Values estimated by a neural network for possibly hypothetical materials

- SrSi6N8 in Imm2, C at the N position (C_{N}), at the chemical potential limit most favorable to the defect: ML-r²SCAN with HSE06 band edges (remark: further charges may be stable) midgap formation energy 1.30 eV
- IrSbTe in P213, Ga at the Te position (Ga_{Te}), at the chemical potential limit most favorable to the defect: ML-r²SCAN with HSE06 band edges (remark: further charges may be stable) midgap formation energy 0.84 eV
- BiRhS in P213, Bi vacancy, in the growth that favours it most: ML-r²SCAN with HSE06 band edges (remark: further charges may be stable) midgap formation energy 2.83 eV
- GeN2 in Pa-3, Al on Ge's site: an ML model of the study of a defect (r²SCAN, against HSE06's band edges) (remark: further charges may be stable) defect formation energy E_f (E_F at midgap, most favorable chemical potentials) -0.91 eV